Machine-learning estimates, not calculations

[estimated HSE06 hybrid DFT] m-HfO2, Ca-on-Hf substitution paired with an Ag-on-Hf substitution: pairing energy (Ag_Hf⁻² + Ca_Hf⁻² -> (Ag_Hf–Ca_Hf)⁻⁴, positive = bound) = -0.39 eV